{"formula": "B4H14Cl4HgN2", "sg": "P21/c", "xc": "ML-r²SCAN+rVV10", "hole effective mass mh* [m_0]": 3.02}